- Ni3ZnSn2 in P6/mmm: ML-r2SCAN meta-GGA compression modulus 128 GPa
- TbZr3In4 (10-11) in P-3m1: ML-r2SCAN+rVV10 work function 3.9 eV